Predictions of a model fitted to DFT (not first-principles results):

| Compound | Space group | Theory | Remark | Result |
|---|---|---|---|---|
| potassium lead fluoride (K2PbF6) | P-3m1 | ML-DFT-r2SCAN | - | formation energy from the elements -2.6 eV per atom |
| ScTaO4 | P2/c | ML-DFT-HSE06 | without LO-TO splitting | highest Γ-point phonon frequency 840 cm^-1 |
| Rh2PtInB | P4/mmm | ML-DFT-r2SCAN | - | ωp 1.6 eV |
| interface of La0.5Y0.5Ga0.25Sc0.75O3 with La0.5Y0.5ScO3 (substrate: NdScO3(001)) | - | an ML model of a dielectric-dependent hybrid+SOC | this method failed a lab check | Ec(La0.5Y0.5ScO3) - Ec(La0.5Y0.5Ga0.25Sc0.75O3) -0.1 eV |
| largely disordered TaSc on amorphous HfO2 | - | ML-DFT-r2SCAN | a learned potential made the glass | rigid work of separation 4.4 J/m² |
| Fe2LuP3O12 | P63/m | ML-r2SCAN+U and HSE06 | - | low-frequency dielectric constant 9 |
| yttrium disilicide (001) [I41/amd]/Y3SbS3(100) [C2/m] Schottky contact | - | ML-r2SCAN+rVV10 with HSE06 band edges | this method failed a lab check | Schottky barrier height for electrons 0.4 eV |
| platinum silicide (011) [Pnma]/PZT 50/50 (110) [I4mm] [perovskite (100)] Schottky contact | - | ML-r2SCAN+rVV10 with HSE06 band edges | this method failed a lab check | Schottky barrier height for electrons 0.5 eV |